{"compound": "Mg2PN3(100)/WC(10-10) interface", "method": "ML-r2SCAN+rVV10", "remark": "this method failed a lab check", "W_sep [J/m^2]": 1.23}